Surrogate-model predictions for possibly hypothetical materials (not first-principles results):

ML-r2SCAN shifted to the HSE06 gap + spin-orbit coupling run on LiAcZr2Sc2N6 (No. 146) finished: n (E ∥ c, λ = 589 nm) = 3.1
ML-r2SCAN shifted to the HSE06 gap run on Y9GaSi3S21 (R3) finished: n (E ∥ c, λ = 589 nm) = 2.6
ML-r2SCAN+rVV10 shifted to the HSE06 gap run on Cs3Li2PuH9 (P-3m1) finished: n (E ∥ c, λ = 589 nm) = 1.9
ML-r2SCAN+rVV10 shifted to the HSE06 gap run on CaAt2 (P-3m1) finished: n (E ∥ c, λ = 589 nm) = 2.2
ML-r2SCAN shifted to the HSE06 gap run on Na3AuH4 (Cmcm) finished: n (E ∥ c, λ = 589 nm) = 2.3
ML-r2SCAN+U shifted to the HSE06 gap run on DyCrO4 (I41/a) finished: n (E ∥ c, λ = 589 nm) = 2.3
ML-r2SCAN shifted to the HSE06 gap + spin-orbit coupling run on BiSBr (bismuth sulfobromide) (No. 62) finished: n (E ∥ c, λ = 589 nm) = 3.4
ML-r2SCAN+rVV10 shifted to the HSE06 gap run on BaIn2RuPt2I2Br12 (No. 146) finished: n (E ∥ c, λ = 589 nm) = 2.5
ML-r2SCAN+rVV10 shifted to the HSE06 gap run on LiCu2NbSe4 (Ama2) finished: n (E ∥ c, λ = 589 nm) = 2.8
ML-r2SCAN shifted to the HSE06 gap run on ThPN3 (No. 63) finished: n (E ∥ c, λ = 589 nm) = 2.4
ML-r2SCAN+rVV10 shifted to the HSE06 gap run on Rb3Na6As11SeS17 (No. 121) finished: n (E ∥ c, λ = 589 nm) = 2.5
ML-r2SCAN+rVV10 shifted to the HSE06 gap run on DyBiSe3 (No. 63) finished: n (E ∥ c, λ = 589 nm) = 4.0
ML-r2SCAN shifted to the HSE06 gap run on SnGeSi2 (I-42d) finished: n (E ∥ c, λ = 589 nm) = 4.6
ML-r2SCAN+U shifted to the HSE06 gap run on Ca14ZnVO16 (No. 47) finished: n (E ∥ c, λ = 589 nm) = 1.9
ML-r2SCAN+rVV10 shifted to the HSE06 gap run on RaGe2Sb6 (No. 162) finished: n (E ∥ c, λ = 589 nm) = 4.4
ML-r2SCAN+rVV10 shifted to the HSE06 gap run on CsGaSe5 (No. 72) finished: n (E ∥ c, λ = 589 nm) = 2.7